All results below come from a machine-learned surrogate that estimates what the named method would give; none is a calculation or measurement. Some random noise has been added.

Estimated r2SCAN+rVV10 relaxed work of separation (impurity left on the energetically preferred surface) for Au(001) bonded to MgGa2O4(001) with fluorine at an areal density of 2.9 nm^-2 in between (remark: this method failed a lab check: a work of adhesion's change between two substrates): 0.9 J/m2.
Density functional theory with estimated HSE06 puts the binding energy (positive if they attract) (between neutral defects) for F on Ge's site next to N on Ge's site in diamond-cubic Ge (Fd-3m) at 2.1 eV.
We consider a complex of Sn incorporated on the Ge sublattice and Zr incorporated on the Si sublattice in zincblende SiGe (ordered arrangement of the alloy atoms), for which the estimated HSE06 complex binding energy (neutral pair from neutral constituents, positive if bound) is 0.8 eV.
Checked the estimated r²SCAN dopant segregation energy for hafnium at an interstitial site at the interface that Si(100) forms with YPd3 (remark: an idealized interface) and got -2.2 eV.
Next is Si on F's site next to interstitial Mo in CaF2 (Fm-3m), where estimated HSE06 puts the pairing energy (energy cost of separating the pair) for neutral defects at 3.6 eV.
For a Li substitutional on Ge next to an interstitial Na atom in zincblende SiGe (ordered arrangement of the alloy atoms), the binding energy for neutral pair from neutral constituents (isolated defects minus complex) at the estimated HSE06 level of theory is 1.93 eV.
Modelling one magnesium atom in place of a host Ge atom at the buried interface of ZrGe2-covered Ge(110) (remark: an idealized interface) with estimated r²SCAN, one finds that the segregation energy per dopant atom is about -1.04 eV.
In estimated HSE06, the total neutral-cluster binding energy associated with the Se2InV cluster in Ge is about 5.27 eV.
Next is a vacancy of O next to Cu on Ce's site in ceria (CeO2) (Fm-3m), where estimated HSE06 puts the binding energy (positive if they attract) (between neutral defects) at 3.6 eV.
This section concerns substitutional nitrogen on the Si site placed at the HfN-on-SiGe(110) interface (remark: an idealized interface), whose bulk-to-interface segregation energy in estimated r²SCAN is about -1.9 eV.
For the total neutral-cluster binding energy of the dopant-decorated vacancy BiAlV in silicon (Si), estimated HSE06 yields about 3.34 eV.
We report the estimated r2SCAN+rVV10 impurity-modified work of separation for CuZn(110) in contact with GaN(10-10) across an interface containing 6.1 atoms of carbon per square nanometre (remark: this method failed its lab check) as 1.6 J/m2.
For a Pd substitutional on Si neighboring a Mn substitutional on N (Pd_{Si}–Mn_{N}) in sinoite (Si2N2O), the E_bind (neutral defects, energy cost of separating the pair) expected from estimated HSE06 is 3.8 eV.
